Rough figures, taken from calculations and perturbed at random

| Crystal | Space group | System | Method | Remark | Result |
|---|---|---|---|---|---|
| hafnium oxide (HfO2) | Pca2_1 | Ti_Hf–Sr_Hf complex | approximate HSE06 | the host may rearrange around Sr_Hf–Ti_Hf(0) | pairing energy for Sr_Hf⁰ + Ti_Hf⁰ -> (Sr_Hf-Ti_Hf)⁰ (positive means attraction) 0.91 eV |
| ordered Hf0.5Zr0.5O2 | Pc | H_i–F_O complex, ordered alloy phase | approximate HSE06 | - | pairing energy for F_O¹⁺ + H_i¹⁻ -> (F_O-H_i)⁰ (positive means attraction) 0.27 eV |
| diamond cubic silicon | - | C_i–P_Si complex | approximate HSE06 | - | pairing energy for P_Si¹⁺ + C_i¹⁻ + e⁻ -> (P_Si-C_i)¹⁻ (positive means attraction) 1.38 eV |
| hafnon (hafnium silicate) | - | Ti_Hf–P_Si complex | approximate HSE06 | - | pairing energy for P_Si¹⁺ + Ti_Hf¹⁻ -> (P_Si-Ti_Hf)⁰ (positive means attraction) 0.83 eV |
| wurtzite gallium nitride | P6_3mc | Li_Ga–C_Ga complex | approximate HSE06 | the host may rearrange around C_Ga–Li_Ga(+2) | pairing energy for C_Ga²⁺ + Li_Ga⁰ -> (C_Ga-Li_Ga)²⁺ (positive means attraction) 1.05 eV |
| 2H-aluminum nitride | - | Zn_Al–Li_Al complex | approximate HSE06 | - | pairing energy for Li_Al¹⁺ + Zn_Al⁰ -> (Li_Al-Zn_Al)¹⁺ (positive means attraction) 0.26 eV |
| 4H-silicon carbide | - | Cl_C–B_Si complex | approximate HSE06 | - | pairing energy for B_Si¹⁻ + Cl_C¹⁺ -> (B_Si-Cl_C)⁰ (positive means attraction) 1.9 eV |
| alpha-quartz SiO2 | P3221 | P on Si's site next to Zr on Si's site | approximate HSE06 | - | pairing energy for P_Si¹⁺ + Zr_Si⁰ -> (P_Si-Zr_Si)¹⁺ (positive means attraction) 0.49 eV |